Q: What does ML-r²SCAN give for rhombohedral Ga-Al compound GaAl12 (space group R-3m)?
A: The plasma frequency ωp is 8.93 eV.